Output of a DFT surrogate for possibly hypothetical materials (not calculations)

Calculations on Mg₃(NbO₄)₂ (P-1) with ML-r2SCAN yield a mh* of 5.4 m₀.